All results below come from a machine-learned surrogate that estimates what the named method would give; none is a calculation or measurement. Some random noise has been added.

Question: For an extra Au atom between lattice sites adjacent to Se on the Ge sublattice in SiGe, what is the association energy (energy released on pairing, with all species neutral) in estimated HSE06? Answer: about 1.1 eV.
In the case of substitutional S located at the Ge(110)/Pt boundary (remark: an idealized interface), the minimum segregation energy (interface minus semiconductor interior, at the most favourable site) from estimated r2SCAN is -2.29 eV.
With estimated HSE06, the pair dissociation energy (energy needed to split the neutral pair into isolated neutral defects) for Sn occupying one Si site with a single C interstitial as its nearest neighbour in SiGe (F-43m) is 0.7 eV.
Q: What is the estimated HSE06 interstitial trapping energy (energy before capture minus energy after, neutral charge states throughout) for the defect in Si made by adding an interstitial Li atom to a dopant-vacancy complex of composition Ga3V? A: about 1.24 eV.
Modelling the RhO2/SiGe(001) interface with an extra Nb atom between lattice sites (remark: an idealized interface) with estimated r2SCAN, one finds that the bulk-to-interface segregation energy is -3.88 eV.
The estimated r2SCAN film-substrate work of separation (including relaxation, with the impurity remaining on the surface where it is more stable) for an interface holding 12.9 Cr atoms per square nanometre between Ag(001) and tungsten carbide-type TaN(10-10) (remark: not checked against measurements) is about 2.6 J/m2.
With estimated HSE06, the binding energy (energy released when two neutral defects form a neutral pair) for the Zr_Al substitutional defect next to Ge occupying one La site in LaAlO3 is about 1.4 eV.
The value we adopt for the estimated r2SCAN relaxed work of separation of Al(111) on CrB-type TaB(111) with S at 2.5 atoms per nm² where the two meet (remark: not checked against measurements) is 1.8 J/m².
In the case of Zn at a site normally held by Si at the interface of SiGe(110) with an overlayer of V5Si3 (remark: an idealized interface), the segregation energy (final minus initial energy as the dopant leaves the semiconductor interior for the best interface site) from estimated r2SCAN is -1.5 eV.
Within estimated HSE06, the pair binding energy (neutral charge states, negative if unbound) for the nearest-neighbour pair of Ni occupying one B site and F at an interstitial site in BN (F-43m) comes to 2.1 eV.
The estimated HSE06 functional places the binding energy (separated minus paired, all defects neutral) for the first-neighbour pair formed by an adsorbed Zr atom and one Zn atom adsorbed on the sheet in monolayer MoTe2 at 0.0 eV.
This section concerns the AuSn/Si(110) interface with one Cl atom in an interstitial position (remark: an idealized interface), whose segregation energy (dopant energy at the best interface site minus that inside the semiconductor) in estimated r2SCAN is -4.95 eV.
With estimated r2SCAN, the bulk-to-interface segregation energy for substitutional In at the Si(110) face beneath a layer of TiAl (L10) (remark: an idealized interface) is -1.5 eV.
The estimated r2SCAN+rVV10 number for the film-substrate work of separation (including relaxation, with the impurity remaining on the surface where it is more stable) of the interface between Au(001) and W2C(101) (ζ-Fe2N structure) containing C at a dose of 5.9e14 cm^-2 (remark: this method has passed no lab check, and failed one on pairs that react) is 2.1 J/m².
The estimated HSE06 result for the defect-pair binding energy (all species neutral, positive for attraction) of the nearest-neighbour pair of the B_i defect and Pd at an interstitial site in Cu2O is about 3.1 eV.
With estimated r2SCAN, the segregation energy per atom (most stable interface position minus a position inside the semiconductor) for N on the Si sublattice placed at the YCu2-on-Si(111) interface (remark: an idealized interface) is -2.45 eV.
